| Crystal | Symmetry | Functional | Young's modulus [GPa] |
|---|---|---|---|
| RbBa4Zr4N8Cl | P-1 | ML-DFT-r2SCAN | 81 |
| MgCuIn2 | Cmcm | ML-DFT-r2SCAN | 72 |
| Ca19Nd10 | #86 | ML-r2SCAN+rVV10 | 31.4 |
| MgNaFrAs2O7 | #14 | ML-DFT-r2SCAN | 58 |
| HfZr2N4 | C2/m | ML-DFT-r2SCAN | 309 |
| TiZn3O4 | #164 | ML-r2SCAN+U | 100 |
| Ir2Gd3Se | #31 | ML-r2SCAN+rVV10 | 98 |
| BiF5 | C2/c | ML-r2SCAN+rVV10 | 38.3 |